Compound	Space group	System	Theory	Remark	Defect formation enthalpy with the Fermi energy at midgap [eV]
Rb3Bi2ScSe6	P21/m	Se vacancy, in the growth that favours it most	ML-r2SCAN+rVV10 with HSE06 band edges	further charges may be stable	1.04